Surrogate-model predictions

Calculations on Sn on the Ga sublattice with F at an interstitial site as its nearest neighbour in β-Ga2O3 with ML-estimated HSE06 yield a binding energy (positive if they attract) (Sn_Ga(+1) + F_i(-1) → Sn_Ga–F_i(0)) of 0.63 eV.

Calculations on Lu on Al's site next to N on O's site in sapphire (Al2O3) with ML-HSE06 (remark: shallow levels aren't counted) yield a distance of the +1/0 level below the conduction band of 6.39 eV.

Calculations on Br on O's site next to Zn on Sn's site in rutile SnO2 with estimated HSE06 (remark: shallow levels aren't counted) yield a +3/+1 level, VBM-referenced of 0.45 eV.

With ML-estimated HSE06, we obtain for F on N's site next to Mo on Ga's site in wurtzite GaN a binding energy at E_F = mid-gap of -0.42 eV.

Calculations on one Al atom in place of a host Hf atom as a nearest neighbour of Mn at a site normally held by Hf in polar orthorhombic HfO2 with ML-estimated HSE06 (remark: shallow levels aren't counted) yield a E(-1/-2) − E_VBM of 2.31 eV.

Calculations on the Al vacancy immediately neighbouring a single Fe atom replacing Al in wurtzite AlN [P63mc] with surrogate HSE06 (remark: shallow levels aren't counted) yield a 0/-1 thermodynamic level below the CBM of 3.68 eV.

With estimated HSE06, we obtain for the nearest-neighbour pair of one S atom in place of a host N atom and Nb occupying one Si site in β-Si3N4 [P63/m] a Fermi-level-dependent binding energy at the valence band's top of -0.42 eV.

With estimated HSE06, we obtain for Al in place of one Si atom next to substitutional N on the O sublattice in α-quartz SiO2 a binding energy (positive if they attract) (Al_Si(-1) + N_O(0) → Al_Si–N_O(-1)) of -0.15 eV.

With surrogate HSE06, we obtain for Ru on C's site next to interstitial H in diamond (remark: shallow levels aren't counted) a E(+2/+1) − E_VBM of 0.07 eV.

Calculations on copper migration by the vacancy mechanism in Al [Fm-3m] (fcc, on Al's site, paired with a vacancy of Al) with ML-r2SCAN yield a migration barrier of 0.78 eV.

With surrogate HSE06, we obtain for K on Si's site next to P on Si's site in HfSiO4 [I41/amd] a Fermi-level-dependent binding energy at mid-gap of 1.08 eV.

With ML-HSE06, we obtain for the Fe_Zr-Ti_Zr pair in monoclinic ZrO2 an energy lowering upon pairing, Fe_Zr(+1) + Ti_Zr(+1) → Fe_Zr–Ti_Zr(+2) of 0.04 eV.